Machine-learning estimates for possibly hypothetical materials (not first-principles results)

ML-r²SCAN+rVV10 gives La8As4PS3 (R-3m) a formation enthalpy of -2.12 eV atom⁻¹.
ML-r²SCAN+rVV10 with HSE06 band edges gives Cl(Te) in Ba3Al2Cd3Cu2Te10 (C2, monoclinic) (remark: further charges may be stable) a (0/−) level relative to the valence band maximum of 1.53 eV.
ML-r²SCAN+rVV10 predicts that Si–Al–O–N glass (37.6 at.% Si, 3.3 at.% Al, 17.1 at.% O and 42 at.% N) (remark: a learned potential made the glass) has a mass density ρm of 2.92 g cm⁻³.
ML-HSE06 + spin-orbit coupling predicts that the GaP0.1875As0.8125/Ga0.625Al0.375As interface, pseudomorphic on InP(110) (remark: this method failed a lab check) has a conduction band offset (second layer relative to the first layer) of 0.28 eV.